{"compound": "Fm-3m InTe(100) on R-3m SrNiF6(11-20)", "method": "ML-r2SCAN+rVV10 with HSE06 band edges", "remark": "this method failed a lab check", "electron Schottky barrier [eV]": 0.48}